BiRhPtO6 (space group P-31c) by ML-r²SCAN+U => c<sub>v</sub> at 298 K 0.284 J g⁻¹ K⁻¹